Machine-learned estimates follow: all values approximate what the named method would give, and none is a calculation or measurement. Some random noise has been added.

Note that the surrogate hybrid DFT (HSE06) E_b (neutral pair from neutral constituents, positive if bound) for an As(O)-Ti(i) pair in alpha-Al2O3 (R-3c) is 5.4 eV.
Surrogate hybrid DFT (HSE06) binding energy of the complex for neutral pair from neutral constituents (positive = bound) for C on B's site next to interstitial Li in cubic BAs (F-43m): 0.68 eV.
Within surrogate DFT (r2SCAN), the bulk-to-interface segregation energy for the Hf interstitial at the interface between Rh₂Si and Si(110) (remark: an idealized interface) comes to -2.7 eV.
Within surrogate DFT (r2SCAN), the segregation energy for an interstitial Cr atom at the interface between Pt₅Ga₃ and Si(100) (remark: an idealized interface) comes to -1.4 eV.
For interstitial Co at an interface site in the BaGe₆/Si(110) stack (remark: an idealized interface), the dopant segregation energy at the surrogate DFT (r2SCAN) level of theory is -0.98 eV.
The surrogate DFT (r2SCAN) value of the relaxed separation energy per unit area for the Pt(001)-on-thortveitite-type Y₂Si₂O₇(110) interface carrying Cl at 0.90 monolayer coverage (remark: not checked against measurements) is 0.2 J m-2.
For a layer of Hf(0001) on a substrate of Fe2P-type Pd₂Si(112̄1) with 4.7e14 atoms/cm² of C sandwiched between them (remark: not checked against measurements), the surrogate DFT (r2SCAN) film-substrate work of separation (including relaxation, with the impurity remaining on the surface where it is more stable) is 2.4 J m-2.
For the N–Si complex ($\mathrm{N_{C}}$–$\mathrm{Si_{C}}$) in cubic C (Fd$\bar{3}$m), the E$_{b}$ (> 0 is attractive) for neutral defects at the surrogate hybrid DFT (HSE06) level of theory is about 1.9 eV.
Checked the surrogate hybrid DFT (HSE06) binding energy (positive if they attract) (between neutral defects) for the S(C)-W(i) associate in zinc blende SiC and got 0.87 eV.
The surrogate DFT (r2SCAN) number for the interfacial segregation energy (energy at the preferred interface site, taking the semiconductor interior as zero) of a-Zr₀.₆Tm₀.₄O₁.₅₄N₀.₁₇ on Si(100) with a substitutional Be atom at the interface (remark: an idealized interface; a learned potential made the glass) is -0.3 eV.
If surrogate hybrid DFT (HSE06) is used for a nearest-neighbor Sb_Si–B_i pair in alpha-quartz silica, the resulting association energy (neutral pair from neutral constituents, positive means attraction) is 4.4 eV.
Going by surrogate DFT (r2SCAN), the relaxed separation work (lower of the values for leaving the impurity on the film or on the substrate) for Ga(010) on orthorhombic perovskite-type CaTiO₃(001) with 2.14 ML of F where the two meet (remark: not checked against measurements) should be 1.0 J m-2.
Property: association energy (positive means attraction) for neutral pair from neutral constituents; system: the Zn_Si–Cd_Si pair in zincblende Si₀.₅Ge₀.₅ (#216, modeled as an ordered alloy); surrogate hybrid DFT (HSE06) value: 1.0 eV.
Note that the surrogate hybrid DFT (HSE06) E$_b$ (positive means attraction) for neutral defects for interstitial C next to interstitial N in diamond cubic Si (Fd-3m) is about 2.6 eV.
Here the work of separation after relaxation for an overlayer of Zn(0001) on Ti-terminated Mn5Si3-type Ti₅Si₃(101̄1) with O impurities at 7.4e14 cm⁻² at the buried interface (remark: not checked against measurements) is given by surrogate DFT (r2SCAN) as 0.8 J m-2.
As for the Bi–Bi complex (Bi_O–Bi_O) in tetragonal SrTiO3, the binding energy (positive if they attract) (between neutral defects) with surrogate hybrid DFT (HSE06) comes out at 1.4 eV.
According to surrogate r2SCAN+rVV10, the interfacial work of separation (both surfaces relaxed, impurity retained by the one that binds it more strongly) for Ca(111) deposited over 0.89 ML of S on aluminium diboride-type ScB₂(101̄1) (remark: this method has passed no lab check, and failed one on pairs that react) equals 1.4 J m-2.
Property: binding energy (positive if they attract) (between neutral defects); system: a Cl interstitial adjacent to a Cl interstitial in AlN (aluminum nitride); surrogate hybrid DFT (HSE06) value: about 1.14 eV.
